Estimates, from a fitted model

For each compound: ML-estimated bandgap [eV]; ML-estimated thermal conductivity [W/(cm K)]; ML-estimated Young's modulus [GPa]; ML-estimated compression modulus [gigapascals]; ML-estimated energy of formation [eV/atom]
Rb3BeCl5 (space group P4/ncc) is 7.4, 0.0077, 19.0, 15.2, -2.15
Gd₂GeO₅ is 5.5, 0.0279, 127, 102, -3.21
In₆GePbS₁₁ is 1.9, 0.0086, 53, 45.7, -0.67
cubic Ba₀.₉₇Fe₀.₀₃Se (space group Fm3̄m) is 3.0, 0.0302, 56, 41.8, -2.26
Nd2Cd0.05S0.95O2 is 4.3, 0.054, 145, 112, -3.56
LuIn₃Se₆ is 1.4, 0.0083, 48.2, 44.8, -0.97
K9Bi13O24 is 2.7, 0.0177, 44.9, 29.6, -1.44
orthorhombic Ba₃Si₂SnSe₈ (space group Pnma) is 2.1, 0.0052, 39.9, 30.9, -1.35
orthorhombic Cs₂BaGe₃Se₈ (space group P2₁2₁2₁) is 2.3, 0.00461, 24.3, 16.6, -0.97
GdBiP₂O₈ is 5.1, 0.0187, 117, 97, -2.69
HgB2S4 is 2.9, 0.0220, 54, 41.6, -0.42
K₂Al₃CuSe₆ is 2.6, 0.0082, 37.4, 29.7, -1.19
NaGaGe₃Te₈ is 0.9, 0.0061, 28.1, 22.3, -0.31
Rb₂CdSe₁.₉₉S₀.₀₁O₆ is 4.8, 0.0109, 51, 40.3, -1.47
Er3AgSe5 is 1.9, 0.0135, 66, 62, -1.72
Cs₁₉H₁₉Hg₇C₃.₉Si₀.₁Se₁₉N₄ is 2.1, 0.00450, 18.0, 14.7, -0.60
F₃N is 9.7, 0.0202, 7.2, 3.77, -0.56
Ca₆.₃₃Gd₅Mo₀.₂S₆.₈O₄ is 1.3, 0.0161, 115, 82, -2.64
Bi₄ClO₄F₃ is 3.5, 0.0098, 81, 73, -1.75
Sr3Y2Ag2Sb6S20 is 1.6, 0.0063, 52, 41.4, -0.94
TiH₃BrN₂ is 2.2, 0.0248, 41.8, 24.8, -0.76
CuPbO₃ is 1.6, 0.0378, 75, 54, -0.86
Y₆MoS₁₂ is 1.7, 0.0155, 85, 71, -1.98
Cu₁.₈₀₄₈Co₀.₁₁₅₂O₀.₉₆N₀.₁₂ is 2.1, 0.0191, 57, 108, -0.53
Ba5In4Se4S7 is 2.5, 0.0079, 49.9, 40.3, -1.62
orthorhombic CsYBeTe₃ (space group Cmcm) is 1.9, 0.0109, 34.0, 22.3, -1.22
Y₀.₂Bi₁.₈W₂O₉ is 3.2, 0.0145, 107, 71, -1.97
CsLaS₁.₉O₀.₁ is 3.6, 0.0112, 53, 38.4, -2.17
Zr0.9Sn0.1S2 is 1.7, 0.0472, 61, 39.4, -1.66
Cs2NaScBr6 is 4.3, 0.0062, 24.9, 17.3, -2.08
Na₂Al₂ZrS₆ is 2.9, 0.0130, 42.9, 29.8, -1.54
strontium magnesium tantalate is 4.5, 0.0298, 218, 148, -3.34